Machine-learning estimates, not calculations

ML-predicted r²SCAN+rVV10 predicts that SiC(110) [F-43m]/monoclinic ScNbO4(110) has a work of interfacial separation of 2.1 J/m².
ML-predicted r²SCAN+rVV10 predicts that Zn(0001) on WSi2(110) (molybdenum disilicide type) (remark: this method has passed no lab check, and failed one on pairs that react) has a work of separation (WoS) of 2 J/m².